Estimated by a model fitted to DFT

According to ML-estimated HSE06, Sr on Al's site next to Zn on Al's site in α-Al2O3 (space group R-3c) has a binding energy (positive if they attract) (Fermi level at the valence band's top) of 0.28 eV.
According to estimated HSE06, a complex of substitutional As on the Zn sublattice and substitutional Lu on the Zn sublattice in wurtzite ZnO (space group P63mc) has a binding energy with pair and constituents neutral of -0.22 eV.
According to estimated HSE06, a complex of substitutional C on the As sublattice and Mn on the In site in CuAu-I ordered InGaAs2 (an ordered alloy) has a binding energy (positive if they attract) (between neutral defects) of -0.13 eV.
According to estimated HSE06, Si on O's site next to Zr on Zn's site in InGaZnO4 (space group P2/m) (an ordered alloy) has an energy lowering upon pairing, Si_O(+6) + Zr_Zn(+2) → Si_O–Zr_Zn(+8) of -2.72 eV.